Estimated by a model fitted to DFT

* wurtzite AlN (P63mc), complex of a Ti_Al substitution and a hydrogen atom at an interstitial site: estimated HSE06 (remark: shallow levels aren't counted) E(-1/-2) − E_VBM 5.57 eV
* TiO2 (I41/amd), +2 state of mobile interstitial Mn, anatase: ML-r2SCAN long-range migration barrier 0.76 eV
* cubic Sc2O3 (Ia-3), F_O substitutional defect in the first coordination shell of the Ba-on-Sc substitution: ML-HSE06 binding energy (positive if they attract) (between neutral defects) 4.87 eV
* rutile SnO2, P_Sn-Ta_Sn pair: ML-HSE06 binding energy with the Fermi level at the valence band's top -0.06 eV
* wurtzite ZnO (P63mc), N substituting for O and one Na atom in an interstitial position on neighbouring sites: ML-estimated HSE06 binding energy, neutral complex from neutral partners 1.81 eV
* bixbyite In2O3, Ni-on-In substitution as a nearest neighbour of P substituting for In: ML-HSE06 binding energy (positive if they attract) (Ni_In(0) + P_In(+2) → Ni_In–P_In(+2)) 0.54 eV
* sphalerite-type CdTe, As on Te's site next to interstitial Fe: surrogate HSE06 charge-neutral pair binding energy 1.41 eV
* A-La2O3, complex of substitutional Te on the O site and Te at a site normally held by O at nearest-neighbour separation: surrogate HSE06 fixed-charge binding energy (q = +8) -0.61 eV
* cubic BN, Br on N's site next to Ge on B's site: estimated HSE06 pair binding energy (Br_N(0) + Ge_B(-1) → Br_N–Ge_B(-1)) 1.83 eV
* alpha-SnO, F_i interstitial beside Re on the Sn site: estimated HSE06 (remark: shallow levels aren't counted) energy of the +1/0 transition above the valence band top 0.5 eV
* zinc-blende GaAs, vacancy on the As site beside Sr replacing a Ga atom: ML-HSE06 E_B (neutral) 2.39 eV
* silicon, Cr on the Si site next to a Se_Si substitution: ML-predicted HSE06 binding energy (Fermi level at the conduction band's bottom) 1.06 eV
* hafnon, HfSiO4, Mo on Hf's site next to Y on Si's site: ML-estimated HSE06 (remark: shallow levels aren't counted) +2/+1 ionization level above the VBM 0.38 eV
* wurtzite GaN, C on N's site next to interstitial F: estimated HSE06 binding energy (positive if they attract) (C_N(0) + F_i(0) → C_N–F_i(0)) 1.78 eV
* ceria (CeO2), complex of one Mg atom in place of a host Ce atom and Mn occupying one Ce site at nearest-neighbour separation: estimated HSE06 pair binding energy (Mg_Ce(-2) + Mn_Ce(-2) → Mg_Ce–Mn_Ce(-4)) -0.18 eV
* α-Al2O3, substitutional Be on the Al site in the first coordination shell of a single Sc atom replacing Al: surrogate HSE06 defect-pair binding energy for Be_Al(+1) + Sc_Al(0) → Be_Al–Sc_Al(+1) 0.41 eV
* rhombohedral LaAlO3 (R-3c), first-neighbour pair formed by the Mo_Al substitutional defect and the V_O defect: ML-predicted HSE06 (remark: shallow levels aren't counted) transition level above valence band (+3/+2) 2.96 eV
* InGaZnO4 (P2/m), nearest-neighbor pair of a vacant In site and P at an O site, an ordered alloy: surrogate HSE06 association energy for P_O(+4) + v_In(0) → P_O–v_In(+4) 7.08 eV
* cubic GaSb, single C atom replacing Ga in the first coordination shell of a vacant Ga site: estimated HSE06 pair binding energy at total charge -1 0.67 eV
* CuAu-type InGaAs2, one Si atom in place of a host In atom immediately neighbouring B substituting for Ga, an ordered alloy: ML-estimated HSE06 binding energy evaluated at the conduction band's bottom -0.13 eV
* β-Si3N4, Ti on Si's site next to Ti on Si's site: ML-predicted HSE06 (remark: shallow levels aren't counted) thermodynamic charge transition level (-1/-2) from the valence band 4.19 eV
* tetragonal SrTiO3, W on interstitial sites, q = +3: ML-estimated HSE06 migration enthalpy 2.35 eV
* 3C-SiC, Ge_Si substitutional defect as a nearest neighbour of B substituting for Si: estimated HSE06 binding energy with the Fermi level at the valence band's top 0 eV
* alpha-quartz SiO2 (P3221), Sr_Si substitution beside Be in place of one Si atom: ML-predicted HSE06 (remark: shallow levels aren't counted) thermodynamic charge transition level (-1/-2) from the valence band 3.67 eV